Provenance: each value below was estimated by a machine-learned model emulating the named method, and none was calculated or measured. Some random noise has been added.

Note on a nearest-neighbor Sc_{Zn}–Y_{Zn} pair in zinc oxide: association energy for neutral pair from neutral constituents (energy released on pairing) with ML-estimated HSE06 is 0.6 eV.
Turning to interstitial Cu next to interstitial Pt in rhombohedral LaAlO3 (R-3c), the ML-estimated HSE06 E_b (neutral defects, positive = bound) amounts to about 1.0 eV.
If ML-estimated HSE06 is used for a pair made of La at the Ce position and N at the O position in ceria (CeO2), the resulting complex binding energy (neutral pair from neutral constituents, positive if bound) is 0.0 eV.
In this work, the binding energy (positive if they attract) (between neutral defects) for the sulfur-ruthenium pair (S_O–Ru_i) in anatase (TiO2) at the ML-estimated HSE06 level is 0.6 eV.
The value we adopt for the ML-estimated HSE06 binding energy for neutral pair from neutral constituents (isolated defects minus complex) of P on the O site neighboring Ru on the Sr site (P_O–Ru_Sr) in tetragonal SrTiO3 is about 4.1 eV.
Turning to a Fe–Al defect pair (Fe(i)–Al(i)) in GaAs, the ML-estimated HSE06 association energy for neutral defects (energy cost of separating the pair) amounts to about 1.56 eV.
With exchange and correlation described by ML-estimated HSE06, the E_bind (neutral defects, isolated defects minus complex) for a pair made of a gold-for-lanthanum substitution and an interstitial molybdenum atom in A-lanthanum sesquioxide is 6.1 eV.
The predicted pair binding energy (positive means attraction) for neutral defects for the niobium-lithium pair (Nbᵢ–Li_{In}) in bixbyite In₂O₃, using ML-estimated HSE06, is about 8.0 eV.
The predicted association energy (neutral defects, positive if bound) for Si on O's site next to interstitial F in alpha-SnO (P4/nmm), using ML-estimated HSE06, is 1.40 eV.
